A fitted model's guesses for real and hypothetical materials (not simulated directly)

| crystal | symmetry | system | functional | remark | transition level below conduction band (0/-1) [eV] |
|---|---|---|---|---|---|
| orthorhombic In6Cu2AgPd2AuS12 | Fmm2, no. 42 | vacancy on the Au sublattice | ML-r²SCAN with HSE06 band edges | further charges may be stable | 1.21 |
| monoclinic ZnMo2O7 | P21, no. 4 | H interstitial | ML-DD-RSH-CAM | further charges may be stable | 0.76 |
| orthorhombic Rb2AgNbS4 | Fddd, no. 70 | C at the Nb position | ML-r²SCAN+rVV10 with HSE06 band edges | further charges may be stable | 1.80 |
| carlfriesite (CaTe3O8) | - | P at the O position | ML-r²SCAN with HSE06 band edges | further charges may be stable | 1.45 |
| tetragonal LISe (LiInSe2) | I-42d, no. 122 | Mg at the In position | ML-HSE06 | further charges may be stable | 2.12 |
| hexagonal cadmium telluride (CdTe) | P6422, no. 181 | Li at the Cd position | ML-r²SCAN+rVV10 with HSE06 band edges | further charges may be stable | 0.91 |
| monoclinic SbAs3S6 | P21/m, no. 11 | N at the S position | ML-HSE06 | further charges may be stable | 1.38 |
| Ge4Se9 | Pca21 | F on Se's site | ML-r²SCAN+rVV10 with HSE06 band edges | further charges may be stable | 1.19 |
| tetragonal Zn2GaPI4 | I-4, no. 82 | I on the Ga site | ML-HSE06 | further charges may be stable | 1.28 |
| monoclinic Zn2MoO4(TeO3) | P21, no. 4 | Y at the Zn position | ML-HSE06 | further charges may be stable | 0.46 |
| rhombohedral Na3HgBi | R3m, no. 160 | vanadium at the Bi position | ML-HSE06 | further charges may be stable | 0.15 |
| Suzuki-type Na6CdCl8 | - | Se at the Cl position | ML-r²SCAN with HSE06 band edges | further charges may be stable | 3.03 |
| BaCsLaSe3 | P21/m | Ca on La's site | ML-HSE06 | further charges may be stable | 2.19 |
| monoclinic Cu2P2Se3S | C2, no. 5 | vacancy on the Cu sublattice | ML-r²SCAN with HSE06 band edges | further charges may be stable | 1.56 |
| triclinic Ba2BiV3O11 | P-1, no. 2 | H interstitial | ML-r²SCAN with HSE06 band edges | further charges may be stable | 0.38 |
| Li4GeP2Se2S7 | P212121 | Li vacancy | ML-DD-RSH-CAM | further charges may be stable | 2.76 |
| hexagonal Ca2CuZn2P3 | P63/mmc, no. 194 | Li at the Ca position | ML-r²SCAN with HSE06 band edges | further charges may be stable | 0.82 |
| monoclinic BaAgScTe3 | P21/m, no. 11 | vacancy on the Ba sublattice | ML-r²SCAN+rVV10 with HSE06 band edges | further charges may be stable | 1.01 |
| tetragonal CdIn2GeAs4 | I-42m, no. 121 | P at the As position | ML-r²SCAN+rVV10 with HSE06 band edges | further charges may be stable | 0.01 |
| tetragonal SrTiN2 | P4/nmm, no. 129 | Li at the Sr position | ML-HSE06 | further charges may be stable | 1.97 |
| monoclinic AgZnInSe3 | Cm, no. 8 | N at the Se position | ML-r²SCAN+rVV10 with HSE06 band edges | further charges may be stable | 0.95 |
| tetragonal MgIn2SnAs4 | I-42m, no. 121 | vanadium at the Sn position | ML-r²SCAN+rVV10 with HSE06 band edges | further charges may be stable | 0.53 |
| rhombohedral Rb4CePu3S8 | R-3m, no. 166 | Mg at the Ce position | ML-HSE06 | further charges may be stable | 1.17 |
| monoclinic CaAgScS3 | P21/m, no. 11 | Mg at the Sc position | ML-r²SCAN with HSE06 band edges | further charges may be stable | 1.51 |
| monoclinic CaV2Se6 | C2/m, no. 12 | vanadium self-interstitial | ML-r²SCAN with HSE06 band edges | further charges may be stable | 0.25 |
| Y3ScO6 | R-3 | Zr on Sc's site | ML-r²SCAN with HSE06 band edges | further charges may be stable | 0.59 |
| hexagonal Ba3(BO3)As | P63/mmc, no. 194 | O on the As site | ML-DD-RSH-CAM | further charges may be stable | 0.48 |
| rhombohedral Cd4Te3Se | R3m, no. 160 | N at the Se position | ML-HSE06 | further charges may be stable | 1.14 |
| monoclinic RbGeSbO5 | C2/c, no. 15 | vacancy on the O sublattice | ML-DD-RSH-CAM | further charges may be stable | 0.66 |
| monoclinic Rb4ThMo4O16 | C2/c, no. 15 | Ta at the Th position | ML-DD-RSH-CAM | further charges may be stable | 1.00 |
| cubic SiP4Se8 | F-43m, no. 216 | Se on the P site | ML-r²SCAN+rVV10 with HSE06 band edges | further charges may be stable | 0.26 |
| monoclinic yttrium monosilicate (Y2SiO5) | C2/c, no. 15 | Zr at the Y position | ML-r²SCAN with HSE06 band edges | further charges may be stable | 0.29 |